Machine-learning estimates, not calculations

hexagonal GaN, Ga_N-Hᵢ
functional: estimated DFT-HSE06
pair binding energy (positive means attraction) for (Ga_N–Hᵢ)× formed from Ga_N′ + Hᵢ•: 1.45 eV

o-HfO₂ (No. 29), Mo_Hf-Cᵢ
functional: surrogate DFT-HSE06
pair binding energy (positive means attraction) for (Mo_Hf–Cᵢ)•••• formed from Mo_Hf× + Cᵢ••••: 0.77 eV

monoclinic Ga₂O₃, S_O-Oᵢ
functional: ML-estimated DFT-HSE06
pair binding energy (positive means attraction) for neutral defects: 0.58 eV

wurtzite AlN (P63mc), Ta on Al's site next to a vacancy of Al
functional: surrogate DFT-HSE06
pair binding energy (positive means attraction) for (Ta_Al–V_Al)′ formed from Ta_Al•• + V_Al′′′: 3.64 eV

4H-SiC (P63mc), Mg on Si's site next to interstitial Li
functional: ML-DFT-HSE06
pair binding energy (positive means attraction) for EF = Ev + Eg/2: 1.63 eV

monoclinic ZrO₂, Ge_Zr-Te_O
functional: surrogate DFT-HSE06
pair binding energy (positive means attraction) for (Ge_Zr–Te_O)•••••• formed from Ge_Zr× + Te_O••••••: 1.59 eV

cubic InP (No. 216), F_P-Hᵢ
functional: ML-DFT-HSE06
pair binding energy (positive means attraction) for (F_P–Hᵢ)• formed from F_P× + Hᵢ•: 1.59 eV

wurtzite ZnO, Mg_Zn-Sr_Zn
functional: surrogate DFT-HSE06
pair binding energy (positive means attraction) for (Mg_Zn–Sr_Zn)× formed from Mg_Zn× + Sr_Zn×: -0.01 eV